However they are worded, all statements below give machine-learned estimates of the named method's results, not calculations or measurements. Some random noise has been added.

As for LaScO3(001) (orthorhombic perovskite structure) coated with Ag(111), with 5.7 atoms of N per square nanometre at the boundary (remark: this method failed a lab check: a work of adhesion's change between two substrates), the separation energy per unit area (after relaxation, impurity kept on the side that minimizes the energy) with estimated r2SCAN+rVV10 comes out at 0.9 J/m2.
Result for an interface holding 0.45 ML of B between Cu(111) and Mo2N(001) (anti-anatase structure) (remark: this method has passed no lab check, and failed one on pairs that react), estimated r2SCAN+rVV10 level, interfacial work of separation (both surfaces relaxed, impurity retained by the one that binds it more strongly): 3.1 J/m2.
Estimated r2SCAN work of separation (relaxed, with the impurity staying on whichever surface gives the lower energy) for the Al3Sc(111)/TiSi2(111) (C49 structure) stack with 9.7e14 atoms/cm² of O between the layers (remark: not checked against measurements): 0.80 J/m2.
Based on estimated r2SCAN+rVV10, the relaxed film-substrate work of separation for the Rh(111)/ZrO2(-111) (baddeleyite structure) junction incorporating Ti at 0.95 monolayer coverage (remark: this method failed a lab check: a work of adhesion's change between two substrates) is estimated at 2.5 J/m2.
